Surrogate-model predictions

When Rh(100) [Fm-3m] on top of LaPd3(110) [Pm-3m] is calculated with ML-estimated r2SCAN+rVV10, the work of separation is 3.73 J/m².
We ran ML-estimated r2SCAN+rVV10 on P-3m1 SiTe2(0001) on C2/m NbTe2(20-1) and found that its work of separation is 0.36 J/m².
When SrN2O6(100) [Pa-3] on top of WO3(001) [P4/nmm] is calculated with ML-estimated r2SCAN+rVV10, the work of separation is 0.7 J/m².
We ran ML-estimated r2SCAN+rVV10 on the MoB(110) (α-MoB structure)–Hf(0001) interface (remark: this method has passed no lab check, and failed one on pairs that react) and found that its work of separation is 4.66 J/m².
When SrMg2Sb2(10-11) [P-3m1] on top of BaAgP(10-10) [P6_3/mmc] is calculated with ML-estimated r2SCAN+rVV10, the work of separation is 0.8 J/m².
When Pnma NiSi(001) on Pmmn TaNi3(100) is calculated with ML-estimated r2SCAN+rVV10, the work of separation is 4.13 J/m².
When W2C(101) [Pbcn] on top of La2GeI2(0001) [R-3m] is calculated with ML-estimated r2SCAN+rVV10 (remark: this method failed a lab check: work of separation), the work of separation is 0.78 J/m².
When Fm-3m TaC(100) on Fm-3m PbTe(100) is calculated with ML-estimated r2SCAN+rVV10 (remark: this method failed a lab check: work of separation), the work of separation is 1 J/m².
We ran ML-estimated r2SCAN+rVV10 on Al(111) [Fm-3m] on top of Ag2BaSnSe4(010) [I222] (remark: this method failed a lab check: work of separation) and found that its work of separation is 0.81 J/m².
We ran ML-estimated r2SCAN+rVV10 on V3Sb(110) [Pm-3n] on top of HoAs(100) [Fm-3m] and found that its work of separation is 2.71 J/m².
When RhSi(110) [P2_13] on top of GeF2(011) [P2_12_12_1] is calculated with ML-estimated r2SCAN+rVV10 (remark: this method failed a lab check: work of separation), the work of separation is 0.53 J/m².
When AgAlO2(10-10) [P6_3/mmc] on top of WS2(0001) [P6_3/mmc] is calculated with ML-estimated r2SCAN+rVV10, the work of separation is 0.37 J/m².